amorphous Ge₂₀Te₄₆Se₃₄ was studied in ML-HSE06 (remark: a learned potential made the glass), where its estimated Eg (without band tails) equals 1.6 eV.